Estimated by a model fitted to DFT

1. 4H-SiC [P6₃mc], Si-vacancy pair (Si_{C}–V_{C}): ML-estimated HSE06 Eb (isolated defects minus complex) for (Si_{C}–V_{C})²⁻ formed from Si_{C}⁰ + V_{C}²⁻ 1.37 eV
2. GaN (gallium nitride), Fe-Y pair (Fe_{Ga}–Y_{Ga}): ML-estimated HSE06 Eb (isolated defects minus complex) for (Fe_{Ga}–Y_{Ga})⁻ formed from Fe_{Ga}⁻ + Y_{Ga}⁰ 0.13 eV
3. sinoite (Si₂N₂O), O-Zn pair (O_{N}–Zn_{Si}): ML-HSE06 Eb (isolated defects minus complex) for (O_{N}–Zn_{Si})³⁻ formed from O_{N}⁻ + Zn_{Si}²⁻ -0.66 eV
4. monoclinic ordered Hf₀.₅Zr₀.₅O₂ [Pc], Al-W pair (Al_{Hf}–W_{Hf}), ordered arrangement of the alloy atoms: ML-predicted HSE06 Eb (isolated defects minus complex) for (Al_{Hf}–W_{Hf})⁺ formed from Al_{Hf}⁻ + W_{Hf}²⁺ 0.68 eV